Machine-learning estimates, not calculations

| Compound | Functional | Remark | Result |
|---|---|---|---|
| Fm-3m Pt(100) on Pnma IrGe(101) | estimated r2SCAN+rVV10 | - | work per unit area to separate the interface into two free surfaces 3.84 J/m2 |
| LaPO$_{4}$ (001) with a CuPd (110) overlayer | estimated r2SCAN+rVV10 | this method failed a lab check: a work of adhesion's change between two substrates | reversible work per unit area to separate the interface into two free surfaces 0.89 J/m2 |
| Im-3m V(110) on P63mc CdS(10-10) | estimated r2SCAN+rVV10 | this method failed a lab check: work of separation | work per unit area to separate the interface into two free surfaces 2.15 J/m2 |
| Im$\bar{3}$m Na (111)/Im$\bar{3}$m Cr (100) junction | estimated r2SCAN+rVV10 | - | work per unit area to separate the interface into two free surfaces 1 J/m2 |
| I4/mcm Ba3SiO5(112) on P-43m Cu3VS4(110) | estimated r2SCAN+rVV10 | - | work per unit area to separate the interface into two free surfaces 1.2 J/m2 |
| Im$\bar{3}$m Fe (110)/Pm$\bar{3}$m ZrRh$_{3}$ (110) junction | estimated r2SCAN+rVV10 | - | work per unit area to separate the interface into two free surfaces 4.66 J/m2 |
| Pm-3m YB6(110) on Pm-3m YbHg(110) | estimated r2SCAN+rVV10 | - | work per unit area to separate the interface into two free surfaces 2.39 J/m2 |
| Immm Nb3B4(001) on P-4m2 InGaAs2(100) [zincblende (110)] | estimated r2SCAN+rVV10 | this method failed a lab check: work of separation | work per unit area to separate the interface into two free surfaces 2.63 J/m2 |